Rough figures, taken from calculations and perturbed at random.

Approximate r2SCAN predicts the E_m (3D, upper bound) for interstitial C diffusion in hexagonal boron nitride (2- charge state) to be 2.10 eV.
For the E_m (3D, upper bound) for interstitial F diffusion in zircon-type ZrSiO4 (1+ charge state) (remark: At the highest saddle the closed shell isn't the lowest electronic state), the approximate r2SCAN value is about 1.90 eV.
When Ar migration by the interstitial mechanism in YF3 (Pnma, orthorhombic, charge 0) (remark: In r2SCAN another form that isn't compact lies up to 0.2 eV below the one that the barrier counts from) is treated with approximate r2SCAN, the E_m (3D, upper bound) is about 1.1 eV.
The short answer is that the approximate r2SCAN (0 1 0) in-plane migration barrier (upper bound) for interstitial Be diffusion in ordered ferroelectric Hf0.5Zr0.5O2 (2+ charge state) is 1.0 eV.
Based on approximate r2SCAN, the E_m (3D, upper bound) for As migration by the interstitial mechanism in GaN (P63mc, wurtzite, charge -1) (remark: In r2SCAN a form with the displaced host atom further from the guest, or the host further rearranged, lies up to 0.3 eV below the lowest compact form) is estimated at 1.81 eV.
The E_m (3D, upper bound) obtained with approximate r2SCAN for the Sn–vacancy pair moving on the Si sublattice in 4H-silicon carbide (2- charge state, unpaired electrons: 2) is 4.59 eV.
Result for interstitial Zn diffusion in zircon-type hafnium silicate (neutral charge state), approximate r2SCAN level, E_m (3D, upper bound): 1.28 eV.
Going by approximate r2SCAN, the E_m (3D, upper bound) for the Sc–vacancy pair moving on the Ga sublattice in β-gallium oxide (3- charge state) (remark: r2SCAN's barrier changed by -0.47 eV from the smaller supercell to the larger, so it may not be converged in the cell's size) should be about 3.2 eV.
For the E_m (3D, upper bound) for the Cl–vacancy pair moving on the O sublattice in θ-alumina (3+ charge state), the approximate r2SCAN value is 3.76 eV.
